Surrogate-model predictions

formula & method & work of separation [J/m²] \\
\hline
trigonal CaI2(0001) grown on orthorhombic Y3TaO7(110) & surrogate r²SCAN+rVV10 & 0.28 \\
rock-salt LaBi(100) grown on cubic ZrC(100) & surrogate r²SCAN+rVV10 & 1.53 \\